Calculated results with some random noise added

Formula	Case	Method	+2/0 level below the conduction band minimum [eV]
hexagonal La2O3	Si occupying one La site directly beside F on the O sublattice	approximate HSE06	0.96